# Learned estimates of DFT results for possibly hypothetical materials

With ML-r2SCAN+rVV10, we obtain for the (101) AsSc<sub>3</sub>O<sub>6</sub> surface [Pmna, no. 53] a VBM depth below vacuum of 5.59 eV.
Calculations on the (111) surface of Hg3Ge20Si3 [Pm-3n] with ML-r²SCAN yield a VBM depth below vacuum of 4.98 eV.
Calculations on the (110) double perovskite Ba<sub>2</sub>NiWO<sub>6</sub> surface with ML-r²SCAN yield a VBM depth below vacuum of 5.62 eV.
With ML-r²SCAN, we obtain for the (010) LiSbO<sub>3</sub> surface [Pnna, no. 52] a VBM depth below vacuum of 7.27 eV.
Calculations on the (001) BeSi<sub>2</sub>PN<sub>5</sub> surface [P1, no. 1] with ML-r²SCAN yield a VBM depth below vacuum of 6.28 eV.
Calculations on the (010) KSmZnS<sub>3</sub> surface [Cmcm, no. 63] with ML-r2SCAN+rVV10 (remark: 4f levels left out) yield a VBM depth below vacuum of 4.01 eV.
Calculations on the (110) Al<sub>3</sub>Cr<sub>4</sub>SbSe<sub>12</sub> surface [P2<sub>1</sub>, no. 4] with ML-r2SCAN+rVV10 yield a VBM depth below vacuum of 5.39 eV.
With ML-r2SCAN+rVV10, we obtain for the (010) W<sub>5</sub>O<sub>14</sub>Br<sub>2</sub> surface [Cm, no. 8] a VBM depth below vacuum of 7.39 eV.
With ML-r²SCAN, we obtain for the (100) ZnCd<sub>2</sub>Se<sub>3</sub> surface [Imm2, no. 44] a VBM depth below vacuum of 6.01 eV.
Calculations on the (10-11) Cr<sub>2</sub>UO<sub>6</sub> surface [P-31m, no. 162] with ML-r²SCAN yield a VBM depth below vacuum of 5.38 eV.
With ML-r²SCAN, we obtain for the (100) SrCuNbS<sub>4</sub> surface [I-4, no. 82] a VBM depth below vacuum of 5.96 eV.
Calculations on the (100) Ba<sub>5</sub>Bi<sub>2</sub>O<sub>2</sub> surface [Pnma, no. 62] with ML-r²SCAN yield a VBM depth below vacuum of 2.03 eV.
With ML-r²SCAN, we obtain for the (001) TiTaN<sub>3</sub> surface [P2<sub>1</sub>/c, no. 14] a VBM depth below vacuum of 6.14 eV.
With ML-r2SCAN+rVV10, we obtain for the (010) Mg<sub>2</sub>HgTe<sub>3</sub> surface [Cc, no. 9] a VBM depth below vacuum of 5.86 eV.
With ML-r²SCAN, we obtain for the (100) CdGa<sub>2</sub>O<sub>4</sub> surface [Fd-3m, no. 227] a VBM depth below vacuum of 6.06 eV.
Calculations on the (11-20) MgMnIn<sub>4</sub>S<sub>8</sub> surface [R3m, no. 160] with ML-r²SCAN yield a VBM depth below vacuum of 5.77 eV.
Calculations on the (0001) Ba<sub>3</sub>(AsO<sub>4</sub>)<sub>2</sub> surface [R-3m, no. 166] with ML-r²SCAN yield a VBM depth below vacuum of 4.74 eV.
Calculations on the (10-14) Na<sub>2</sub>NpI<sub>6</sub> surface [R-3, no. 148] with ML-r2SCAN+rVV10 yield a VBM depth below vacuum of 6.50 eV.
With ML-r2SCAN+rVV10, we obtain for a (110)-oriented surface of FeO(NO<sub>3</sub>) [I-4, no. 82] a VBM depth below vacuum of 8.08 eV.
With ML-r²SCAN, we obtain for the (01-12) Lu<sub>3</sub>Mg<sub>2</sub>CrO<sub>8</sub> surface [R-3m, no. 166] a VBM depth below vacuum of 4.31 eV.
With ML-r²SCAN, we obtain for the (0001) MoO<sub>3</sub> surface [R-3, no. 148] a VBM depth below vacuum of 8.76 eV.
With ML-r²SCAN, we obtain for the (101) surface of MgBr2·H2O [Pnma] a VBM depth below vacuum of 6.92 eV.
With ML-r2SCAN+U, we obtain for the (001) Cs<sub>3</sub>Rb<sub>9</sub>Mn<sub>4</sub>O<sub>12</sub> surface [P-4m2, no. 115] a VBM depth below vacuum of 1.47 eV.
With ML-r2SCAN+rVV10, we obtain for the (100) CaSnO<sub>2</sub>(OH)<sub>2</sub> surface [C2/m, no. 12] a VBM depth below vacuum of 5.92 eV.